{"formula": "C impurity in Pd at T = 600 K", "xc": "ML-r2SCAN", "GB segregation free energy [eV]": -0.25}
{"formula": "Mn impurity in Mo at T = 550 K", "xc": "ML-r2SCAN", "GB segregation free energy [eV]": -0.40}